Surrogate-model predictions

crystal & space group & case & functional & remark & result \\
\hline
α-Al2O3 & - & Ag_Al-V_O complex & ML-HSE06 & shallow levels aren't counted & CBM-referenced depth of ε(0/-1) 3.84 eV \\
α-quartz SiO2 & - & Ge_Si-Na_Si pair & surrogate HSE06 & shallow levels aren't counted & ε(-2/-3) above the valence band maximum 4.03 eV \\
zinc-blende GaAs & F-43m & As replacing a Ga atom next to substitutional La on the Ga sublattice & surrogate HSE06 & shallow levels aren't counted & +2/+1 charge-state transition energy above the VBM 0.52 eV \\
m-ZrO2 & - & nearest-neighbor pair of N replacing an O atom and As on the Zr site & ML-estimated HSE06 & - & binding energy of the complex formed via As_Zr(+1) + N_O(+3) → As_Zr–N_O(+4) 1.26 eV \\
fluorite CaF2 & - & Be at an interstitial site paired with one F atom in place of a host Ca atom at nearest-neighbour distance & ML-HSE06 & shallow levels aren't counted & transition level below conduction band (0/-1) 3.7 eV \\
wurtzite GaN & P63mc & C interstitial and one Li atom in an interstitial position side by side & ML-predicted HSE06 & - & binding energy of the 0 complex 1.26 eV \\
2H-WSe2 & P63/mmc & Nb on the W sublattice directly beside substitutional F on the Se site & ML-predicted HSE06 & - & binding energy (positive if they attract) (F_Se(0) + Nb_W(-1) → F_Se–Nb_W(-1)) 0.41 eV \\
bixbyite In2O3 & - & interstitially diffusing Te carrying total charge +2 & estimated HSE06 & - & migration barrier 1.24 eV \\
zinc-blende ZnSe & - & La on Zn's site next to Li on Zn's site & ML-predicted HSE06 & - & binding energy when E_F lies at the valence band's top 0.45 eV \\
La2O3 & P-3m1 & interstitial Sc atom carrying total charge +3, hexagonal & surrogate HSE06 & - & kinetic barrier to long-range diffusion 1.4 eV \\
SiGe, ordered as zinc blende (the real alloy is random) & - & Sc at a site normally held by Si with a vacancy on the Ge sublattice as its nearest neighbour & ML-estimated HSE06 & - & binding energy (positive if they attract) (Fermi level at mid-gap) 1.4 eV \\
monoclinic HfO2 & P21/c & complex of a cobalt interstitial and a cobalt atom at an interstitial site & ML-predicted HSE06 & - & fixed-charge binding energy (q = -2) 0.43 eV \\
zinc-blende InP & F-43m & first-neighbour pair formed by Ge substituting for In and one Mg atom in place of a host In atom & estimated HSE06 & - & binding energy (positive if they attract) (between neutral defects) 1.64 eV \\
beta-Ga2O3 & C2/m & Ga_i-K_i complex & surrogate HSE06 & - & association energy for Ga_i(+1) + K_i(+1) → Ga_i–K_i(+2) -0.17 eV \\
3C-carborundum & - & pair made of antimony substituting for silicon and vanadium substituting for carbon & surrogate HSE06 & shallow levels aren't counted & (2+/+) charge transition level below the CBM 1.02 eV \\
rock-salt MgO & - & Lu_Mg substitutional defect paired with interstitial Mn at nearest-neighbour distance & estimated HSE06 & - & complex binding energy, Lu_Mg(+1) + Mn_i(-1) → Lu_Mg–Mn_i(0) 0.96 eV \\
wurtzite AlN & - & As_N-Sn_Al complex & surrogate HSE06 & - & binding energy evaluated at the conduction band's bottom 0.69 eV \\
bulk 2H-WS2 & - & 1NN complex of C occupying one S site with a single Cd atom replacing W & ML-estimated HSE06 & shallow levels aren't counted & thermodynamic charge transition level (0/-1) from the valence band 0.6 eV \\
silicon & - & In occupying one Si site directly beside Ag at a site normally held by Si & ML-predicted HSE06 & - & charge-neutral pair binding energy 1.4 eV \\
TiO2 & P42/mnm & interstitially diffusing Ru [+3], rutile & ML-predicted r2SCAN & - & rate-limiting migration barrier 2.04 eV \\
Cu2O & Pn-3m & one N atom in place of a host O atom in the first coordination shell of one Lu atom in place of a host Cu atom & ML-predicted HSE06 & - & binding energy (positive if they attract) (Lu_Cu(+2) + N_O(-1) → Lu_Cu–N_O(+1)) 1.49 eV \\
diamond-cubic Ge & Fd-3m & carbon replacing a germanium atom paired with antimony at a germanium site & ML-estimated HSE06 & shallow levels aren't counted & E(+1/0) − E_VBM 0.64 eV \\
HfZrO4 & Pc & Ba on Zr's site next to Mg on Hf's site, an ordered alloy & ML-estimated HSE06 & shallow levels aren't counted & ε(-2/-4) above the valence band maximum 2.24 eV \\
AlAs & F-43m & carbon migration by the vacancy mechanism, zinc-blende, on As's site, paired with a vacancy of As, charge -2 & surrogate r2SCAN & - & kinetic barrier to long-range diffusion 2.56 eV \\